Estimates, from a fitted model

# ML-estimated melting point [K]; ML-estimated highest zone-centre phonon frequency [cm⁻¹]; ML-estimated atomic volume Ω [Å³]
LuSe2 = 1772 206 22.3
GaCoO3 = 1755 707 9.30
Cu0.43Ca0.57O = 1696 619 12.23
Cl10Cs3Pd2Tm = 811 350 30.7
P63/mmc La0.92Ce0.08H0.92I2 = 1110 757 31.4
Bi2Cl11Ge2Na = 546 341 28.3
BaI5Sc = 870 211 41.2
Li8HgH12Ru2 = 827 1394 9.64